Machine-learning estimates, not calculations

When an empty Si lattice site and a single Zn atom replacing Si side by side in SiGe, ordered as zinc blende (the real alloy is random) is calculated with surrogate HSE06, the binding energy (positive if they attract) (between neutral defects) is 0.83 eV.
When the nearest-neighbour pair of F substituting for C and Cl at an interstitial site in C in Fd-3m is calculated with estimated HSE06, the neutral complex dissociation energy is 5.69 eV.
We ran ML-HSE06 on a single W atom replacing In paired with interstitial Na at nearest-neighbour distance in cubic In2O3 and found that its binding energy evaluated at the host's own trapped hole's level is -1.02 eV.
When the Co interstitial in the 0 charge state in SiC (4H) is calculated with ML-r2SCAN, the long-range migration barrier is 1.44 eV.
We ran estimated HSE06 on the Pd-on-Si substitution directly beside one Zn atom in place of a host Si atom in c-Si (remark: shallow levels aren't counted) and found that its 0/-1 charge-state transition energy above the VBM is 0.93 eV.
When mobile interstitial Sb in the 0 charge state in HfSiO4 (zircon-type) is calculated with ML-predicted r2SCAN, the long-range migration barrier is 0.44 eV.
When one Co atom in an interstitial position with one O atom in an interstitial position as its nearest neighbour in α-Al2O3 is calculated with ML-predicted HSE06 (remark: shallow levels aren't counted), the charge transition level (+2/+1) below the conduction band minimum is 5.2 eV.
When Mg on Y's site next to Zr on Y's site in bixbyite Y2O3 is calculated with ML-predicted HSE06, the energy lowering upon pairing, Mg_Y(-1) + Zr_Y(0) → Mg_Y–Zr_Y(-1) is 0.15 eV.
We ran ML-estimated HSE06 on C on O's site next to Cl on O's site in rutile GeO2 (remark: shallow levels aren't counted) and found that its location of ε(+3/+1) above the valence band edge is 1.43 eV.
When Al substituting for Hf paired with an As_O substitution in monoclinic HfO2 in P21/c is calculated with ML-predicted HSE06 (remark: shallow levels aren't counted), the transition level below conduction band (+4/+2) is 3.63 eV.
When the nearest-neighbour configuration of Se at a site normally held by N and the Al vacancy in wurtzite AlN in P63mc is calculated with ML-estimated HSE06 (remark: shallow levels aren't counted), the 0/-1 ionization level above the VBM is 2.59 eV.
When C_i in the -2 charge state in SnO2 in P42/mnm (rutile) is calculated with estimated HSE06, the energy barrier for diffusion (excluding formation) is 1.75 eV.
We ran ML-r2SCAN on the Zr interstitial [+4] in YF3 (orthorhombic) and found that its long-range migration barrier is 2.29 eV.
We ran ML-estimated HSE06 on the H interstitial next to the C interstitial in 2H-WS2 in P63/mmc (remark: shallow levels aren't counted) and found that its transition level above valence band (0/-1) is 0.88 eV.
We ran ML-HSE06 on Se replacing an O atom next to substitutional Ta on the Hf sublattice in HfZrO4 in Pc (an ordered alloy) and found that its charge-neutral pair binding energy is 0.46 eV.
When the Si_Zn-Ti_Zn pair in wurtzite ZnO is calculated with ML-HSE06 (remark: shallow levels aren't counted), the +4/+3 level relative to the VBM is 1.51 eV.